Estimated by a model fitted to DFT

Crystal	Theory	Remark	Work of separation [J/m²]
Ce(001) on CoSi2(111) (fluorite structure)	ML-r²SCAN+rVV10	this method has passed no lab check, and failed one on pairs that react	3.7
Pm-3m NdHg(110) on F-43m CdSe(110)	ML-r²SCAN+rVV10	this method failed a lab check: work of separation	1.13
W(110)/Ti-ended Ti2GaC(0001) interface	ML-r²SCAN+rVV10	this method has passed no lab check, and failed one on pairs that react	5.72
MgH2(110) on Sc2O2S(0001)	ML-r²SCAN+rVV10	-	0.76
NiSb(0001) on SrPd5(10-10)	ML-r²SCAN+rVV10	-	3.56
FeNi3(110) on Ag(100)	ML-r²SCAN+rVV10	-	2.68
Ag2SeO4(011) on Co3O4(110)	ML-r²SCAN+rVV10	-	1.39
wurtzite CuI(11-20) on cubic CdSe(110)	ML-r²SCAN+rVV10	-	0.23